Machine-learning estimates, not calculations

[estimated HSE06 hybrid DFT] monoclinic HfO2, (H_i + Si_O) complex (remark: shallow levels aren't counted): (+1/+3) CTL above the VBM = 2.58 eV